# Approximate values from a learned model for materials that may not exist

Calculations on MnAlTe4 (space group P2/m) with ML-r2SCAN+rVV10 yield a logarithmic volume derivative of the magnetic moment of 0.4.
With ML-r2SCAN, we obtain for Ba4YIr3O12 (space group C2/m) a logarithmic volume derivative of the magnetic moment of 0.9.
With ML-r2SCAN+rVV10, we obtain for Si14H12MnN2O4S (space group P-1) a logarithmic volume derivative of the magnetic moment of 0.0.
With ML-r2SCAN+rVV10, we obtain for Ba11Fe20Sn11 (space group I4/mmm) a logarithmic volume derivative of the magnetic moment of 0.3.
With ML-r2SCAN, we obtain for Al3V2Pd7PtRh (space group C2/m) a logarithmic volume derivative of the magnetic moment of 1.5.
Calculations on Mn3V4Fe8O15 (space group Cmcm) with ML-r2SCAN+U yield a logarithmic volume derivative of the magnetic moment of 0.3.
With ML-r2SCAN+U, we obtain for ScAlNi2PtO7 (space group P3) a logarithmic volume derivative of the magnetic moment of 0.1.
Calculations on Sr2GdFe3O8 (space group P4/mmm) with ML-r2SCAN+U yield a logarithmic volume derivative of the magnetic moment of 0.1.
Calculations on Nb2MoO6 (space group P63/mcm) with ML-r2SCAN yield a logarithmic volume derivative of the magnetic moment of 0.4.
With ML-r2SCAN, we obtain for DyAl7CdGa6Re4 (space group P3m1) (remark: 4f moments left out) a logarithmic volume derivative of the magnetic moment of 2.4.
Calculations on Ba2Sr3Mo2IrO11 (space group R3m) with ML-r2SCAN yield a logarithmic volume derivative of the magnetic moment of 0.5.
With ML-r2SCAN, we obtain for CuP3O9 (space group Cc) a logarithmic volume derivative of the magnetic moment of 0.0.
Calculations on RaMn3(CO3)4 (space group R32) with ML-r2SCAN+U yield a logarithmic volume derivative of the magnetic moment of 0.1.
With ML-r2SCAN, we obtain for LaCr2Si2N (space group P4/mmm) a logarithmic volume derivative of the magnetic moment of 1.6.
With ML-r2SCAN, we obtain for CuCo2Te2O10 (space group P-1) a logarithmic volume derivative of the magnetic moment of 0.2.
With ML-r2SCAN, we obtain for V2Fe4Cd3 (space group P-3m1) a logarithmic volume derivative of the magnetic moment of 1.0.